| crystal | method | remark | DC dielectric constant |
|---|---|---|---|
| amorphous Si:H (59 at.% Si and 41 at.% H, ρ = 2.102 g/cm³) | ML-DFT-r2SCAN | a learned potential made the glass | 11.8 |